ML-r2SCAN+rVV10 with HSE06 band edges gives Fm-3m PbTe(100) on R-3c ScBO3(10-14) a valence band offset (PbTe relative to ScBO3) of 3.5 eV.
ML-r2SCAN with HSE06 band edges gives V on Si's site in SiN2 (space group Pa-3) (remark: further charges may be stable) a (+1/0) charge transition level above the VBM of 1.5 eV.
ML-HSE06 hybrid DFT predicts that Zn3Np2Br6F8 (space group Pnma) has a high-frequency dielectric constant ε∞ of 3.1.
ML-r2SCAN meta-GGA gives Ag10Cu12Cd3Nd6 (space group C2/m) a shear modulus G of 29 GPa.
ML-r2SCAN+rVV10 gives amorphous Ge52Sb20Se28 (remark: a learned potential made the glass) a Young modulus of 43 GPa.
ML-r2SCAN+rVV10 gives Li2BaAs4 (space group I4/mmm) a shear modulus G of 23 GPa.
ML-r2SCAN meta-GGA gives C18H26N2O20Yb2 (space group P-1) a high-frequency dielectric constant ε∞ (r2SCAN) of 2.7.
ML-r2SCAN with HSE06 band edges predicts that a ZrOs2/H-terminated diamond (100) Schottky junction (remark: this method failed a lab check) has an n-type barrier height of 3.7 eV.
ML-RPBE gives the (001) surface of Ba20OPu19 (space group P-1) a hydrogen adsorption energy calculated with the RPBE functional of -0.5 eV.
ML-r2SCAN with HSE06's shift gives amorphous Al50Fe34Sc16 oxide (remark: a learned potential made the glass; this method failed a lab check) an estimated Tauc gap of 4.3 eV.
ML-GGA-PBEsol gives IrZn17Ti9Hf3Y (space group P2_1/m) a shear modulus G of 58 GPa.
ML-r2SCAN+rVV10 predicts that Cu3Au (111) bonded to copper aluminum oxide (01−12) (delafossite structure) (remark: this method failed a lab check) has a work of separation of 1.1 J/m2.
ML-r2SCAN+rVV10 gives amorphous Hf-Si-Y-O-N (cation ratio Hf:Si:Y = 81:10:9, N/(N+O) = 0.5) (remark: a learned potential made the glass) an E_form of -2.6 eV per atom.
ML-r2SCAN+rVV10 gives the molybdenum phosphide (10-10)/lead fluorobromide (001) interface (remark: this method failed a lab check) a work of separation of 0.3 J/m2.
ML-r2SCAN+rVV10 gives amorphous SiLaOx (Si:La = 86:14) (remark: a learned potential made the glass) a Young modulus of 64 GPa.
ML-GGA-PBEsol gives SiTa12O12 (space group P4/mmm) an estimated energy gap of 0.0 eV.
ML-r2SCAN meta-GGA predicts that a Ba3Lu electrode on a-ZrO2 (remark: a learned potential made the glass; this method failed a lab check) has an effective gate work function φm,eff of 3.5 eV.
ML-r2SCAN meta-GGA gives V6CrGeTe2Mo (space group Immm) a free-carrier plasma frequency of 2.1 eV.
ML-HSE06+SOC predicts that AlAs0.75Sb0.25/Al0.8125Ga0.1875As on GaAs0.8125P0.1875(001) (remark: this method failed a lab check) has a conduction band offset (Al0.8125Ga0.1875As relative to AlAs0.75Sb0.25) of 0.2 eV.
ML-r2SCAN meta-GGA gives IrSnSe (space group P2_1/c) a conduction-band effective mass of 0.9 m0.
ML-HSE06+SOC predicts that InAs1−xPx (x = 0.375)/In0.5625Al0.4375As0.5Sb0.5, coherently strained to (110)-oriented AlSb (remark: this method failed a lab check) has a conduction band offset (In0.5625Al0.4375As0.5Sb0.5 relative to InAs0.625P0.375) of 0.7 eV.
ML-r2SCAN+rVV10 with HSE06 band edges gives 1L zirconium diselenide/titanium ditelluride (remark: this method failed a lab check) an n-type barrier height of 0.3 eV.
ML-r2SCAN with HSE06 band edges predicts that vanadium replacing Ga in Al2GaAs3 (space group Cc) (remark: further charges may be stable) has a (+1/0) charge transition level above the VBM of 0.1 eV.
ML-RPBE predicts that a HgNiZn2(311) slab (space group Fm-3m) has a hydrogen adsorption energy calculated with the RPBE functional of 0.0 eV.